{"formula": "Be0.5Si0.5Se1.09N0.27/1L-MoS2 insulator-semiconductor interface", "xc": "ML-r²SCAN with hybrid band edges", "remark": "a learned potential made the glass; this method failed a lab check", "conduction band offset (Be0.5Si0.5Se1.09N0.27 minus MoS2) [eV]": 1.75}